Surrogate-model predictions for known or invented materials (not calculations)

Calculations on Ca3Pd (space group Cmcm) with ML-r²SCAN yield a minimum unscreened ħω_p over polarizations of 2.70 eV. Calculations on Zr12GaB2S15 (space group C2/m) with ML-r²SCAN yield a minimum unscreened ħω_p over polarizations of 0.84 eV. With ML-r²SCAN, we obtain for BaOGe2 (space group Amm2) a minimum unscreened ħω_p over polarizations of 0.98 eV. Calculations on NiRh4Pd5 (space group P4/mmm) with ML-r²SCAN yield a minimum unscreened ħω_p over polarizations of 5.29 eV. With ML-r²SCAN, we obtain for Y2Au3Al5 (space group Ibam) a minimum unscreened ħω_p over polarizations of 3.69 eV. Calculations on La2Ag3Te6Pd2Rh (space group R-3m) with ML-r²SCAN+rVV10 yield a minimum unscreened ħω_p over polarizations of 1.34 eV. Calculations on SrMg4In (space group Cmcm) with ML-r²SCAN yield a minimum unscreened ħω_p over polarizations of 3.38 eV. Calculations on Ti4CrIr (space group P4/mmm) with ML-r²SCAN yield a minimum unscreened ħω_p over polarizations of 2.26 eV. Calculations on Zr4AgZnC2 (space group P-6m2) with ML-r²SCAN yield a minimum unscreened ħω_p over polarizations of 1.92 eV. With ML-r²SCAN, we obtain for Zr2Ag2Si3 (space group Cmcm) a minimum unscreened ħω_p over polarizations of 2.14 eV. Calculations on NiRh4Ag2 (space group Cmmm) with ML-r²SCAN yield a minimum unscreened ħω_p over polarizations of 4.15 eV. Calculations on CeCu2Ni3PH2 (space group P-3m1) with ML-r²SCAN yield a minimum unscreened ħω_p over polarizations of 2.35 eV.